Wherever a method is named below, the value is a machine-learned estimate of what it would give, not a calculation or measurement. Some random noise has been added.

Question: For Zn(0001) bonded to SrMoO4(001) (scheelite structure) with 5.7e14 H atoms per square centimetre in between (remark: this method failed a lab check: a work of adhesion's change between two substrates), what is the relaxed work of separation (cost per unit area of detaching the film, with the impurity on the more favourable face) in ML-r2SCAN+rVV10? Answer: 0.4 J m-2.
For a substitutional F impurity at the O site next to a Ti-site vacancy in rutile titanium dioxide (P42/mnm), the ML-HSE06 pairing energy for neutral pair from neutral constituents (positive if bound) is 3.3 eV.
The ML-HSE06 E_bind (neutral pair from neutral constituents, > 0 is attractive) for a N_i-W_i pair in zinc-blende cadmium(II) telluride is about 4.9 eV.
The ML-r²SCAN result for the segregation energy (dopant energy at the best interface site minus that inside the semiconductor) of an extra vanadium atom between lattice sites at the interface that Si(111) forms with BeAu (remark: an idealized interface) is about -2.1 eV.
Within ML-HSE06, the Eb (neutral pair from neutral constituents, energy cost of separating the pair) for the Sb_{N}-Sb_{N} associate in wurtzite GaN comes to 0.8 eV.
Within ML-r²SCAN, the bulk-to-interface transfer energy (dopant energy at the best interface site minus that in the semiconductor) for the Ti5Sn3/Si(001) heterointerface hosting one C atom in place of a host Si atom (remark: an idealized interface) comes to -1.20 eV.
The E$_{b}$ for neutral pair from neutral constituents (positive = bound) that ML-HSE06 assigns to the (Ca$_{Ge}$ + Se$_{Ge}$) complex in diamond-cubic Ge (Fd-3m, cubic) is 2.5 eV.
For the relaxed interfacial work of separation of HfO2(-111) (baddeleyite structure) coated with Rh(001), with F at 0.17 monolayer coverage at the boundary (remark: this method failed a lab check: a work of adhesion's change between two substrates), ML-r2SCAN+rVV10 yields about 1.7 J m-2.
